Rough figures, taken from calculations and perturbed at random.

If you need the binding energy (positive if they attract) (Fermi level at mid-gap) for the complex formed by beryllium at the gallium position and zinc at the gallium position in GaSb, approximate hybrid DFT (HSE06) gives about -0.3 eV.
Within the approximate DFT (r2SCAN) approximation, the binding energy (positive if they attract) (N_O(0) + v_La(-3) → N_O–v_La(-3)) for the complex formed by nitrogen at the oxygen position and a lanthanum-site vacancy in rhombohedral perovskite AlLaO3 takes the value 0.57 eV.
For the complex formed by aluminum at the yttrium position and zirconium at the yttrium position in bixbyite Y2O3, the binding energy (positive if they attract) (Al_Y(+1) + Zr_Y(+1) → Al_Y–Zr_Y(+2)) expected from approximate DFT (r2SCAN) is 0.06 eV.
Applied to N on O's site next to Zn on Al's site in α-Al2O3 (R-3c), approximate PBE0 gives the binding energy (positive if they attract) (N_O(0) + Zn_Al(-1) → N_O–Zn_Al(-1)) as -0.29 eV.
With the approximate hybrid DFT (HSE06) functional, the binding energy (positive if they attract) (Fermi level at mid-gap) for the complex formed by fluorine at the oxygen position and a titanium-site vacancy in rutile TiO2 (P4_2/mnm) (remark: sensitive to the host's soft mode; F_O–v_Ti can rearrange into a lower defect) works out to about 0.19 eV.
For the complex formed by an indium-site vacancy and the hydrogen interstitial in bixbyite In2O3 (Ia-3), approximate DFT (r2SCAN) gives the binding energy (positive if they attract) (v_In(-3) + H_i(+1) → v_In–H_i(-2)) as 2.9 eV.
The value we adopt for the approximate PBE0 binding energy (positive if they attract) (B_Al(0) + O_N(+1) → B_Al–O_N(+1)) of the complex formed by boron at the aluminum position and oxygen at the nitrogen position in AlN is about 0.87 eV.
The approximate DFT (r2SCAN) functional places the binding energy (positive if they attract) (Li_Ga(+1) + H_i(+1) → Li_Ga–H_i(+2)) for the complex formed by lithium at the gallium position and the hydrogen interstitial in beta-Ga2O3 (C2/m) (remark: the host may rearrange around Li_Ga–H_i(+2)) at -0.07 eV.
We consider the complex formed by zirconium at the silicon position and an oxygen-site vacancy in low quartz (SiO2), for which the approximate hybrid DFT (HSE06) binding energy (positive if they attract) (Zr_Si(-1) + v_O(0) → Zr_Si–v_O(-1)) is 1.1 eV.
For the binding energy (positive if they attract) (Sn_Ga(+1) + Ti_Ga(0) → Sn_Ga–Ti_Ga(+1)) of the complex formed by tin at the gallium position and titanium at the gallium position in β-Ga2O3 (C2/m), approximate PBE0 yields about 0.2 eV.
Estimated binding energy (positive if they attract) (Fermi level at the conduction band's bottom) for the complex formed by iron at the gallium position and nitrogen at the oxygen position in monoclinic Ga2O3 (approximate hybrid DFT (HSE06)): about 0.02 eV.
